compound & space group & functional & interconnect figure of merit ρλ [×10⁻¹⁶ Ω m²] \\
\hline
Mg₄₀Ta₃In₂Ga₆Sn₈ & C2/m, No. 12 & ML-r²SCAN & 34.9 \\
Pd₈Sb & I4/mmm, No. 139 & ML-r²SCAN & 9.2 \\
Ta₂Ti₃GaFe₃Cu₆ & R3̄m, No. 166 & ML-r²SCAN & 20.6 \\
Ce₂CaAu₄Sn₃ & P4̄m2, No. 115 & ML-r²SCAN & 29.5 \\
CaNi₂As₂ & I4/mmm, No. 139 & ML-r²SCAN & 12.6 \\
Ba₅Sr₅ZnNi₄Ag & P2/m, No. 10 & ML-r²SCAN & 44.7 \\
HfTi7 & Imm2 & ML-r²SCAN & 18.6 \\
RhCu₄Au₃ & I4/mmm, No. 139 & ML-r²SCAN & 12.6 \\
CaIn₆La & P4/mmm, No. 123 & ML-r²SCAN & 12.8 \\
ThPd₂Si₂ & I4/mmm, No. 139 & ML-r²SCAN & 13.2 \\
Ca3Fe2Ge7 & Cmmm & ML-r²SCAN & 25.7 \\
Zr₂PSb & P6₃/mmc, No. 194 & ML-r²SCAN & 38.3 \\
Ca₂La₆Mg₃ZnCu₈ & C2/c, No. 15 & ML-r²SCAN & 24.6 \\
In3AlCu8 & P3m1 & ML-r²SCAN & 15.6 \\
Rh₆IrPt & P4/mmm, No. 123 & ML-r²SCAN & 5.22 \\
CrNiB & Ima2, No. 46 & ML-r²SCAN & 29.3 \\
La₆Mg₅Sn & Cmmm, No. 65 & ML-r²SCAN & 26.9 \\
Sr3La & R-3m & ML-r²SCAN & 48.4 \\
Ca₂Pd₃Bi₅ & Cmc2₁, No. 36 & ML-r²SCAN & 36.4 \\
Ca₄Zn₅Ge₆ & Cmc2₁, No. 36 & ML-r²SCAN & 69 \\
Sc₃Zr₂Fe₂ & C2/m, No. 12 & ML-r²SCAN & 25.1 \\
La₄InSnO & Cmcm, No. 63 & ML-r²SCAN & 37.2 \\
YMg23AlIn21Ni14Ir7 & P4/mmm & ML-r²SCAN & 15.5 \\
Ho₃Cu₂Hg₂S₈ & I4̄2d, No. 122 & ML-r²SCAN & 49.3 \\
Mg₃Zr₁₁Mn₇Ga & I4/mmm, No. 139 & ML-r²SCAN & 29.1 \\
CsRb₂Hf₂Sc₆S₁₃ & Pmmn, No. 59 & ML-r²SCAN & 62.4 \\
La₂PtAuN₆ & P4mm, No. 99 & ML-r²SCAN & 32.3 \\
Y8V2Zn3Rh6 & Pmm2 & ML-r²SCAN & 31.6 \\
Cu₄TeSeS₂ & I4̄, No. 82 & ML-r²SCAN & 13.6 \\
Ti₈MnMo₂ & C2/m, No. 12 & ML-r²SCAN & 18.6 \\
Mg₂Hf₃ & P3̄m1, No. 164 & ML-r²SCAN & 19.5 \\
Zr₂PtP₂ & P6₃/mmc, No. 194 & ML-r²SCAN & 38.8 \\